Estimates from a network trained on simulations for possibly hypothetical materials (not simulated directly)

compound; symmetry; method; remark; highest-frequency Γ mode without LO–TO splitting [1/cm]
RaSb2O6; Fddd, #70; ML-DFT-r2SCAN; without LO-TO splitting; 728
Hf2ZrC3; P-3m1, #164; ML-DFT-r2SCAN; without LO-TO splitting; 662